CsK₂BP₂ [#15], B vacancy (VB) by ML-HSE06 (remark: further charges may be stable) → (-/0) charge transition level above the VBM 1.8 eV
Sr₃Ta₂Cu₁₂As₆P₄ [#139] by ML-PBEsol → bulk resistivity at room temperature 39 uOhm cm